Surrogate-model predictions

We ran ML-predicted r²SCAN+rVV10 on orthorhombic IrSi(011) on top of cubic HoTe(100) and found that its work of separation is 1.8 J/m².
We ran ML-predicted r²SCAN+rVV10 on Imm2 Cu2SnTe3(010) on Cmc21 Mg2PN3(100) (remark: this method failed a lab check: work of separation) and found that its work of separation is 0.5 J/m².